Compound & Space group & Case & Theory & Remark & Result \\
\hline
interface of In₀.₆₈₇₅Ga₀.₃₁₂₅As with AlAs₀.₁₈₇₅P₀.₈₁₂₅, strained to Ge (110) & - & - & ML-HSE06+SOC & this method failed a lab check & electron barrier from In₀.₆₈₇₅Ga₀.₃₁₂₅As into AlAs₀.₁₈₇₅P₀.₈₁₂₅ 0.34 eV \\
Sm6MoO12 & R-3 & - & ML-r2SCANh & without LO-TO splitting & highest phonon wavenumber at q = 0 (without LO–TO splitting) 769 cm^-1 \\
ScRh₃ on a CdZnTe₂(110) substrate & - & - & ML-r²SCAN & - & interface energy 0.27 J m-2 \\
Cr₃NiB₃ & C2/m & - & ML-r²SCAN & - & ΔH_f -0.33 eV per atom \\
Nb₇B₂ (101̄) surface & Cmmm & - & ML-r²SCAN & - & WF 3.89 eV \\
Tl₂Mg₂US₆ & C2/m & - & ML-HSE06 & - & predicted band-gap energy 1.92 eV \\
CuNi₃Fe₈O₁₆ & Imma & - & ML-HSE06 & - & predicted band-gap energy 2.17 eV \\
monolayer SnSe on NbN(100) & - & - & ML-r2SCAN+rVV10 & - & rigid work of separation 1.52 J m-2 \\
YSb on GaN(0001) & - & - & ML-r²SCAN & - & interface energy 0.77 J m-2 \\
Ca₂MgGe₆O₆N₆ & R3̄ & - & ML-GW (G0W0 from r2SCAN) & - & predicted band-gap energy 5.00 eV \\
NiRhIrO₆ & P4₂nm & - & ML-PBEsol+U & without LO-TO splitting & highest phonon wavenumber at q = 0 (without LO–TO splitting) 714 cm^-1 \\
LaPd₂P (132) surface & Cmcm & - & ML-r²SCAN & - & surface formation energy 1.08 J m-2 \\
Au₃GeBi₂ & Imm2 & - & ML-r²SCAN & - & unscreened plasma frequency 5.95 eV \\
C₁₀H₂₀ClNO₃ & Cc & - & ML-r2SCAN+rVV10 & - & ΔH_f -0.34 eV per atom \\
PbGeO₃ (110) surface & P2₁/c & from the bulk band edges & ML-HSE06 & - & ionisation energy 6.49 eV \\
non-crystalline Ga–Si–H (26 at.% Ga, 21 at.% Si and 53 at.% H, ρ = 2.101 g/cm³) & - & - & ML-r2SCAN+rVV10 & a learned potential made the glass & elastic modulus 79 GPa \\
KSc₃Co₃P₂Rh₂₀ & P4/mmm & - & ML-r²SCAN & - & unscreened plasma frequency 3.66 eV \\
GdNiBiO (001) surface & P4/nmm & - & ML-RPBE & - & RPBE adsorption energy of S -1.76 eV \\
Zr₃Au on a Cd₂SeTe(001) substrate & - & - & ML-r2SCAN with HSE06 band edges & this method failed a lab check & n-type SBH -0.10 eV \\
YAM (Y₄Al₂O₉) & - & (201̄)-oriented surface & ML-r²SCAN & - & surface formation energy 1.36 J m-2 \\
W₃Ge₂ & P4/mbm & - & ML-PBEsol & - & bulk elastic modulus 234 GPa \\
K₂Er₂Sb₂S₇ & Cc & - & ML-r²SCAN & - & shear modulus 17.1 GPa \\
amorphous Ni54Sc46 oxynitride with 59% N & - & - & ML-r2SCAN+rVV10 & a learned potential made the glass & formation energy per atom -1.58 eV per atom \\
LuGaO₃ & Pnma & - & ML-r2SCAN, quasi-harmonic to first order & - & r2SCAN-calculated average linear thermal expansivity at T = 300 K 7.9 10⁻⁶/K \\
TlSe₂ & C2/c & - & ML-r2SCAN and r2SCAN+rVV10 & - & static relative permittivity 26.7 \\
double perovskite Sr₂InOsO₆ & - & - & ML-r2SCAN+U and HSE06 & - & high-frequency relative permittivity 4.64 \\
SnS(100)/tetragonal HfO₂(001) junction & - & - & ML-r2SCAN+rVV10 & this method failed a lab check & work of interfacial separation 0.38 J m-2 \\
Zr₃Fe₂Cu & P4/mmm & - & ML-r²SCAN & - & ΔH_f -0.06 eV per atom \\
P₃N₅ & C2/c & - & ML-r²SCAN & - & bulk elastic modulus 137 GPa \\
Sr2CoUO6 & P21/c & - & ML-r2SCAN+U & without LO-TO splitting & highest phonon wavenumber at q = 0 (without LO–TO splitting) 729 cm^-1 \\
amorphous Al73Si17Ge10 oxynitride with 50% N & - & - & ML-r2SCAN+rVV10 & a learned potential made the glass & elastic modulus 188 GPa \\
crystalline Hf3YC4 on amorphous HfSiO4 & - & - & ML-r²SCAN & a learned potential made the glass & unrelaxed work of adhesion 2.73 J m-2 \\